Note: every value here is a machine-learned estimate of the named method's result; none was calculated or measured. Some random noise has been added.

Method: surrogate r2SCAN; property: segregation energy (negative when the best interface site is more stable than a site inside the semiconductor); structure: Ga substituting for Ge placed at the Ag (fcc)-on-Ge(111) interface (remark: an idealized interface); value: -0.2 eV.
Checked the surrogate r2SCAN segregation energy per atom (most stable interface position minus a position inside the semiconductor) for Zn substituting for Si at an interface site in the Mg/SiGe(001) stack (remark: an idealized interface) and got about -1.5 eV.
Next is Sc on the Ga sublattice and Si on the Ga sublattice on neighbouring sites in zinc-blende GaSb, where surrogate HSE06 puts the binding energy (separated minus paired, all defects neutral) at 0.52 eV.
[surrogate HSE06] The incremental interstitial binding energy for silicon containing a single Pd interstitial attached to a vacancy decorated with one Sb on adjacent substitutional sites (remark: all defects neutral) is 3.4 eV.
Applied to an interstitial Ru atom at the Si(111) face beneath a layer of Mo3Ge (remark: an idealized interface), surrogate r2SCAN gives the bulk-to-interface transfer energy (dopant energy at the best interface site minus that in the semiconductor) as -2.45 eV.
In the surrogate r2SCAN description of Bi(0001)/CoSi2(111) (fluorite structure) with 8.2 atoms/nm² of O between film and substrate (remark: not checked against measurements), the work of separation after relaxation is 0.1 J/m².
In the case of Pd(001) bonded to delafossite-type PtCoO2(11-20) with 6.9 atoms/nm² of F in between (remark: this method has passed no lab check, and failed one on pairs that react), the relaxed work of separation (impurity left on the energetically preferred surface) from surrogate r2SCAN+rVV10 is 2.2 J/m2.
Within surrogate HSE06, the binding energy (cost of moving the two defects far apart, all species neutral) for bulk 2H-WSe2 with one Zr atom in an interstitial position sitting right next to the P-on-Se substitution comes to 2.4 eV.
[surrogate r2SCAN] The relaxed interfacial work of separation for the Pt(001)/GaPO4(01-12) (berlinite structure) interface after the addition of O at 11.2 atoms per nm² (remark: not checked against measurements) is 0.05 J/m2.
Based on surrogate r2SCAN, the relaxed work of separation (cost per unit area of detaching the film, with the impurity on the more favourable face) for RuO2(100) (rutile structure) coated with Pt(111), with 10.1 atoms of Cr per square nanometre at the boundary (remark: not checked against measurements) is estimated at 2.6 J/m².
Next is a layer of Pd(001) on a substrate of rutile-type IrO2(110) with a sheet density of 1.0e15 Cl atoms per cm² sandwiched between them (remark: this method has passed no lab check, and failed one on pairs that react), where surrogate r2SCAN+rVV10 puts the relaxed film-substrate work of separation at about 1.1 J/m².
The surrogate HSE06 prediction for the binding energy (drop in energy from two distant neutral defects to one neutral pair) of Na substituting for Ge with Si at a site normally held by Ge as its nearest neighbour in Ge is 0.2 eV.
Estimated defect-pair binding energy (all species neutral, positive for attraction) for Na substituting for In immediately neighbouring Y on the In sublattice in In0.5Ga0.5As, with In and Ga in alternate (001) planes (the real alloy is mostly random) (surrogate HSE06): 0.6 eV.
The table lists the surrogate HSE06 binding energy for the 1NN complex of Nb at a site normally held by Si with the As_Ge substitutional defect in SiGe, ordered as zinc blende (the real alloy is random) (remark: all defects neutral) as 1.4 eV.
